Estimated by a model fitted to DFT

compound & symmetry & system & functional & remark & result \\
\hline
hexagonal La2O3 & P-3m1 & substitutional Ga on the La sublattice paired with a H_i interstitial & ML-predicted HSE06 & shallow levels aren't counted & -1/-3 thermodynamic level (from VBM) 4.56 eV \\
4H-SiC & - & complex of titanium substituting for carbon and a titanium atom occupying a silicon site & ML-HSE06 & shallow levels aren't counted & transition level above valence band (0/-1) 2.88 eV \\
Hf0.5Zr0.5O2 in hafnia's polar orthorhombic form, with Hf and Zr in alternate (001) planes & - & Ca on Zr's site next to interstitial C & ML-HSE06 & shallow levels aren't counted & ε(+2/-1) − E_V 3.44 eV \\
α-Al2O3 & - & C_i defect in the first coordination shell of Si occupying one Al site & estimated HSE06 & shallow levels aren't counted & E(-2/-3) − E_VBM 7.14 eV \\
fluorite CaF2 & - & C at a site normally held by F and one Li atom in an interstitial position side by side & surrogate HSE06 & shallow levels aren't counted & transition level for +2/+1 relative to the VBM 4.1 eV \\
alpha-quartz SiO2 & - & interstitial Cu next to interstitial H & ML-predicted HSE06 & shallow levels aren't counted & ε(0/-2) referenced to the valence band edge 7.19 eV \\
wurtzite ZnO & - & nearest-neighbour configuration of one Zn atom in an interstitial position and Al substituting for Zn & ML-estimated HSE06 & shallow levels aren't counted & +3/+1 level, VBM-referenced 2.34 eV \\
silicon & - & nearest-neighbor pair of a zinc atom occupying a silicon site and silver on the silicon site & estimated HSE06 & shallow levels aren't counted & ε(0/-1) − E_V 0.42 eV \\
monoclinic HfO2 & - & extra Ni atom between lattice sites immediately neighbouring Mo substituting for Hf & surrogate HSE06 & shallow levels aren't counted & position of the -1/-2 level above the VBM 5.19 eV \\
bixbyite In2O3 & - & zinc on the indium site beside substitutional arsenic on the oxygen sublattice & ML-estimated HSE06 & shallow levels aren't counted & position of the +4/+2 level above the VBM 1.56 eV \\
β-Ga2O3 & - & extra Be atom between lattice sites adjacent to a single Li atom replacing Ga & ML-estimated HSE06 & shallow levels aren't counted & +2/+1 level, VBM-referenced 0.37 eV \\
wurtzite GaN & - & Te on N's site next to interstitial Ga & ML-HSE06 & shallow levels aren't counted & +1/0 thermodynamic level (from VBM) 3.18 eV \\